| Formula | Functional | Remark | Separation work [J/m²] |
|---|---|---|---|
| rhombohedral RbTmO₂(10-14) covered by orthorhombic YGe(010) | ML-r²SCAN+rVV10 | this method failed a lab check | 0.89 |
| cubic CoCr₂O₄(110) covered by cubic SiGe(110) | ML-r²SCAN+rVV10 | this method failed a lab check | 2.02 |